According to ML-r2SCAN, CrO₆Rh₃ in No. 146 has an average linear thermal expansivity at T = 300 K of 5.0 ×10⁻⁶ K⁻¹.

According to ML-r2SCAN+rVV10, quasi-harmonic to first order, RbAcTe2 in R-3m has a direction-averaged linear expansion coefficient α_L(300 K) computed with the r2SCAN functional of 16.1 ×10⁻⁶ K⁻¹.

According to ML-r2SCAN, quasi-harmonic to first order, Cd₄LiMg₃Pd in No. 71 has a direction-averaged linear expansion coefficient α_L(300 K) computed with the r2SCAN functional of 22.0 ×10⁻⁶ K⁻¹.

At the ML-r2SCAN, quasi-harmonic to first order level, Al₄HfO₈ in No. 159 shows a direction-averaged linear expansion coefficient α_L(300 K) computed with the r2SCAN functional of 3.4 ×10⁻⁶ K⁻¹.

According to ML-r2SCAN, Ta2C in Pbcn has an average linear thermal expansivity at T = 300 K of 4.2 ×10⁻⁶ K⁻¹.

According to ML-r2SCAN, Nb6Al4Zn12Co7 in Fm-3m has an average linear thermal expansivity at T = 300 K of 10.7 ×10⁻⁶ K⁻¹.

At the ML-r2SCAN, quasi-harmonic to first order level, Zr3Te2 in I4/mmm shows a direction-averaged linear expansion coefficient α_L(300 K) computed with the r2SCAN functional of 11.0 ×10⁻⁶ K⁻¹.

At the ML-r2SCAN, quasi-harmonic to first order level, Ba₃Cs₂Mn₂Mo₃O₂₀ in No. 88 shows a direction-averaged linear expansion coefficient α_L(300 K) computed with the r2SCAN functional of 17.8 ×10⁻⁶ K⁻¹.

According to ML-r2SCAN, quasi-harmonic to first order, TmAsO4 in P21/c has a direction-averaged linear expansion coefficient α_L(300 K) computed with the r2SCAN functional of 6.6 ×10⁻⁶ K⁻¹.

According to ML-r2SCAN, quasi-harmonic to first order, AlCu₂Ge₂ in No. 139 has a direction-averaged linear expansion coefficient α_L(300 K) computed with the r2SCAN functional of 17.7 ×10⁻⁶ K⁻¹.

At the ML-r2SCAN level, MnPd₂Si₄Ti₇ in No. 166 shows an average linear thermal expansivity at T = 300 K of 9.5 ×10⁻⁶ K⁻¹.

According to ML-r2SCAN, quasi-harmonic to first order, Ba₈GaO₂₀Re₆ in No. 69 has a direction-averaged linear expansion coefficient α_L(300 K) computed with the r2SCAN functional of 8.2 ×10⁻⁶ K⁻¹.

According to ML-r2SCAN, quasi-harmonic to first order, Ta2Mo3C3Se in P63/mmc has a direction-averaged linear expansion coefficient α_L(300 K) computed with the r2SCAN functional of 6.4 ×10⁻⁶ K⁻¹.

At the ML-r2SCAN+rVV10 level, PPrS₄ in No. 142 shows an average linear thermal expansivity at T = 300 K of 11.5 ×10⁻⁶ K⁻¹.

At the ML-r2SCAN level, ZrTi3N4 in C2/c shows an average linear thermal expansivity at T = 300 K of 7.5 ×10⁻⁶ K⁻¹.

At the ML-r2SCAN, quasi-harmonic to first order level, PtSb in P63/mmc shows a direction-averaged linear expansion coefficient α_L(300 K) computed with the r2SCAN functional of 11.7 ×10⁻⁶ K⁻¹.

According to ML-r2SCAN, Be₃Ca₃O₄S₄Zn₂ in No. 2 has an average linear thermal expansivity at T = 300 K of 10.8 ×10⁻⁶ K⁻¹.

According to ML-r2SCAN+U, In₂MoO₅Zn in No. 13 has an average linear thermal expansivity at T = 300 K of 9.2 ×10⁻⁶ K⁻¹.

According to ML-r2SCAN, quasi-harmonic to first order, YInTeO6 in P312 has a direction-averaged linear expansion coefficient α_L(300 K) computed with the r2SCAN functional of 4.5 ×10⁻⁶ K⁻¹.

According to ML-r2SCAN, quasi-harmonic to first order, AlCuHfS₄ in No. 109 has a direction-averaged linear expansion coefficient α_L(300 K) computed with the r2SCAN functional of 9.6 ×10⁻⁶ K⁻¹.

At the ML-r2SCAN, quasi-harmonic to first order level, Sr2RuH6 in Fm-3m shows a direction-averaged linear expansion coefficient α_L(300 K) computed with the r2SCAN functional of 17.0 ×10⁻⁶ K⁻¹.

At the ML-r2SCAN, quasi-harmonic to first order level, PbGe2Cl6 in Pa-3 shows a direction-averaged linear expansion coefficient α_L(300 K) computed with the r2SCAN functional of 31.2 ×10⁻⁶ K⁻¹.

At the ML-r2SCAN, quasi-harmonic to first order level, NiZn₂ in No. 71 shows a direction-averaged linear expansion coefficient α_L(300 K) computed with the r2SCAN functional of 16.4 ×10⁻⁶ K⁻¹.

According to ML-r2SCAN, quasi-harmonic to first order, Al₃CoTa₂ in No. 166 has a direction-averaged linear expansion coefficient α_L(300 K) computed with the r2SCAN functional of 7.4 ×10⁻⁶ K⁻¹.

At the ML-r2SCAN, quasi-harmonic to first order level, IrNa₄O₄ in No. 87 shows a direction-averaged linear expansion coefficient α_L(300 K) computed with the r2SCAN functional of 20.1 ×10⁻⁶ K⁻¹.

At the ML-r2SCAN, quasi-harmonic to first order level, Gd₂O₇Si₂ in No. 14 shows a direction-averaged linear expansion coefficient α_L(300 K) computed with the r2SCAN functional of 3.4 ×10⁻⁶ K⁻¹.

At the ML-r2SCAN+rVV10, quasi-harmonic to first order level, RhSiTe in No. 164 shows a direction-averaged linear expansion coefficient α_L(300 K) computed with the r2SCAN functional of 9.1 ×10⁻⁶ K⁻¹.

According to ML-r2SCAN, Nb4VSn2 in R-3m has an average linear thermal expansivity at T = 300 K of 8.3 ×10⁻⁶ K⁻¹.

According to ML-r2SCAN, VIn2NiGe3O12 in P3m1 has an average linear thermal expansivity at T = 300 K of 5.5 ×10⁻⁶ K⁻¹.

At the ML-r2SCAN level, Al₇BGa₇GdN₁₆ in No. 4 shows an average linear thermal expansivity at T = 300 K of 3.8 ×10⁻⁶ K⁻¹.

According to ML-r2SCAN, quasi-harmonic to first order, Cu₂MgSe₄Sn in No. 31 has a direction-averaged linear expansion coefficient α_L(300 K) computed with the r2SCAN functional of 9.3 ×10⁻⁶ K⁻¹.

According to ML-r2SCAN, quasi-harmonic to first order, Fe2Ga3 in P-3m1 has a direction-averaged linear expansion coefficient α_L(300 K) computed with the r2SCAN functional of 14.0 ×10⁻⁶ K⁻¹.